A fitted model's guesses for known or invented materials:

[ML-DFT-r2SCAN] GaIn12Zn2Sr5Ba10 in I-4m2, No. 119: energy of the lowest plasmon mode = 9.3 eV
[ML-DFT-r2SCAN] titanium diboride in Cmcm, No. 63: energy of the lowest plasmon mode = 22.6 eV